Approximate values from a learned model for possibly hypothetical materials (not simulated directly).

ML-r²SCAN gives amorphous Ge0.46Sc0.35Al0.19OxNy (N/(N+O) = 0.2) (remark: a learned potential made the glass) a formation energy of -2.43 eV atom⁻¹. ML-r²SCAN predicts that amorphous Al0.57Ge0.43OxNy (N/(N+O) = 0.21) (remark: a learned potential made the glass) has a formation energy of -2.28 eV atom⁻¹. ML-r²SCAN gives amorphous Mg83As15Sc2 oxide (remark: a learned potential made the glass) a formation energy of -2.68 eV atom⁻¹. ML-r2SCAN+D3 predicts that amorphous Ge21As67Te12 (remark: a learned potential made the glass) has a formation energy of 0.06 eV atom⁻¹. ML-r2SCAN+D3 predicts that amorphous As34Ge22Se8Te36 (remark: a learned potential made the glass) has a formation energy of 0.07 eV atom⁻¹. ML-r²SCAN predicts that amorphous Zn0.61Si0.39OxNy (N/(N+O) = 0.28) (remark: a learned potential made the glass) has a formation energy of -1.88 eV atom⁻¹. ML-r²SCAN predicts that amorphous La0.51Si0.41Y0.08OxNy (N/(N+O) = 0.2) (remark: a learned potential made the glass) has a formation energy of -3.03 eV atom⁻¹. ML-r²SCAN predicts that amorphous Si66Al19Hf15 oxynitride with 32% N (remark: a learned potential made the glass) has a formation energy of -2.31 eV atom⁻¹. ML-r²SCAN predicts that amorphous Y0.42Si0.37Al0.13Sc0.08O1.685 (remark: a learned potential made the glass) has a formation energy of -3.40 eV atom⁻¹. ML-r2SCAN+D3 predicts that amorphous Ge42Se40Si7Te11 (remark: a learned potential made the glass) has a formation energy of -0.11 eV atom⁻¹. ML-r²SCAN predicts that amorphous Ga0.73La0.27O1.5 (remark: a learned potential made the glass) has a formation energy of -2.63 eV atom⁻¹. ML-r²SCAN predicts that amorphous Sb70Al30 oxynitride with 35% N (remark: a learned potential made the glass) has a formation energy of -1.48 eV atom⁻¹. ML-r²SCAN gives amorphous Si0.86La0.14OxNy (N/(N+O) = 0.36) (remark: a learned potential made the glass) a formation energy of -2.28 eV atom⁻¹. ML-r²SCAN predicts that amorphous As45Ti37Al18 oxide (remark: a learned potential made the glass) has a formation energy of -2.51 eV atom⁻¹. ML-r2SCAN+D3 predicts that amorphous Ge41Sb30Se29 (remark: a learned potential made the glass) has a formation energy of -0.02 eV atom⁻¹. ML-r²SCAN predicts that amorphous Al57Mg29Sc14 oxide (remark: a learned potential made the glass) has a formation energy of -3.13 eV atom⁻¹. ML-r²SCAN predicts that amorphous Al0.45Si0.25Sc0.22Y0.08OxNy (N/(N+O) = 0.06) (remark: a learned potential made the glass) has a formation energy of -3.12 eV atom⁻¹. ML-r2SCAN+D3 gives amorphous As28Ga13Ge46Sb13 (remark: a learned potential made the glass) a formation energy of -0.14 eV atom⁻¹. ML-r²SCAN predicts that amorphous Pa55Si38Ti7 oxynitride with 8% N (remark: a learned potential made the glass) has a formation energy of -2.91 eV atom⁻¹. ML-r²SCAN predicts that amorphous Si0.39Y0.34Ta0.27O1.965 (remark: a learned potential made the glass) has a formation energy of -3.23 eV atom⁻¹. ML-r2SCAN+D3 gives amorphous Al7Ga27Ge5S61 (remark: a learned potential made the glass) a formation energy of -0.72 eV atom⁻¹. ML-r²SCAN predicts that amorphous Sr0.53Si0.47OxNy (N/(N+O) = 0.39) (remark: a learned potential made the glass) has a formation energy of -2.36 eV atom⁻¹. ML-r2SCAN+D3 gives amorphous As34Te66 (remark: a learned potential made the glass) a formation energy of 0.12 eV atom⁻¹. ML-r²SCAN predicts that amorphous Se85Y8Ta7 oxide (remark: a learned potential made the glass) has a formation energy of -1.72 eV atom⁻¹. ML-r2SCAN+D3 predicts that amorphous Ga44Ge12Se44 (remark: a learned potential made the glass) has a formation energy of -0.50 eV atom⁻¹. ML-r²SCAN predicts that amorphous Si60Sc29La11 oxide (remark: a learned potential made the glass) has a formation energy of -3.22 eV atom⁻¹. ML-r2SCAN+D3 gives amorphous Ge17S38Se45 (remark: a learned potential made the glass) a formation energy of -0.07 eV atom⁻¹. ML-r²SCAN gives amorphous Al0.63Si0.37OxNy (N/(N+O) = 0.34) (remark: a learned potential made the glass) a formation energy of -2.34 eV atom⁻¹. ML-r2SCAN+D3 predicts that amorphous Ge34S7Se38Si21 (remark: a learned potential made the glass) has a formation energy of -0.14 eV atom⁻¹. ML-r2SCAN+D3 gives amorphous Ge18S82 (remark: a learned potential made the glass) a formation energy of -0.11 eV atom⁻¹. ML-r2SCAN+D3 predicts that amorphous Ge26Sb15Se17Te42 (remark: a learned potential made the glass) has a formation energy of -0.02 eV atom⁻¹. ML-r2SCAN+D3 gives amorphous Ge23Se68Si9 (remark: a learned potential made the glass) a formation energy of -0.23 eV atom⁻¹.